Approximate values: calculated results with some random noise added.

Approximate HSE puts the metastable (2-/3-) thermodynamic transition level below the conduction band edge for the Mg_Hf-Y_Zr associate in ordered Hf0.5Zr0.5O2 (Pc, chemically ordered alloy) at 4.37 eV.
The short answer is that the approximate HSE metastable (0/-) thermodynamic transition level below the conduction band edge for the Be_Ga-V_O associate in β-gallium sesquioxide is 1.52 eV.
Approximate HSE predicts the metastable (-/2-) thermodynamic transition level below the conduction band edge for the F_O-V_Zr associate in zircon-type ZrSiO4 to be 4.59 eV.
[approximate HSE] The metastable (2-/3-) thermodynamic transition level below the conduction band edge for the Zn_Ga-V_Ga associate in indium gallium zinc oxide (P2/m, chemically ordered alloy) is about 1.2 eV.
The metastable (-/2-) thermodynamic transition level below the conduction band edge that approximate HSE assigns to the V_Sn-H_i associate in rutile tin(IV) oxide (remark: v_Sn–H_i can rearrange into a lower defect) is about 1.4 eV.
When the N_O-Si_Hf associate in monoclinic hafnium(IV) oxide is treated with approximate HSE, the metastable (2+/+) thermodynamic transition level below the conduction band edge is about 3.77 eV.
We consider the La_Hf-Sc_Hf associate in ordered Hf0.5Zr0.5O2 (Pc, chemically ordered alloy), for which the approximate HSE metastable (-/2-) thermodynamic transition level below the conduction band edge is about 4.57 eV.
What does approximate HSE give for the metastable (3+/2+) thermodynamic transition level below the conduction band edge of the C_O-F_O associate in monoclinic zirconium(IV) oxide? 2.63 eV.
Turning to the Si_Y-Si_Y associate in cubic yttrium sesquioxide (Ia-3) (remark: the host may rearrange around Si_Y–Si_Y(-2)), the approximate HSE metastable (-/2-) thermodynamic transition level below the conduction band edge amounts to 1.2 eV.
System: the F_O-N_O associate in cubic yttrium sesquioxide; functional: approximate HSE; metastable (2+/+) thermodynamic transition level below the conduction band edge: 4.09 eV.
Q: What is the approximate HSE metastable (-/2-) thermodynamic transition level below the conduction band edge for the C_Si-Hf_Si associate in quartz (silicon(IV) oxide) (P3221) (remark: C_Si–Hf_Si(-2) can rearrange into a lower defect; C_Si–Hf_Si(-2) has rearranged away from the named sites; the host may rearrange around C_Si–Hf_Si(-2); C_Si–Hf_Si can rearrange into a lower defect)? A: 1.73 eV.
Within approximate HSE, the metastable (2+/+) thermodynamic transition level below the conduction band edge for the B_Si-N_O associate in hafnon (hafnium(IV) silicate) (remark: B_Si–N_O(+1) has rearranged away from the named sites) comes to 6.04 eV.
The approximate HSE data give the metastable (6+/5+) thermodynamic transition level below the conduction band edge for S on O's site next to Ta on Hf's site in monoclinic HfO2 (P21/c) (remark: S_O–Ta_Hf(+5) may not be converged; the host may rearrange around S_O–Ta_Hf(+5); a level of S_O–Ta_Hf may be missing) as 5.7 eV.
With the approximate HSE functional, the metastable (2+/+) thermodynamic transition level below the conduction band edge for Al on Ga's site next to interstitial Ga in wurtzite GaN (P63mc) (remark: the host may rearrange around Al_Ga–Ga_i(+1)) works out to 1.21 eV.
The approximate HSE data give the metastable (2-/3-) thermodynamic transition level below the conduction band edge for the F_O-V_Zr associate in ordered Hf0.5Zr0.5O2 (Pc, chemically ordered alloy) (remark: F_O–v_Zr can rearrange into a lower defect) as about 4.35 eV.
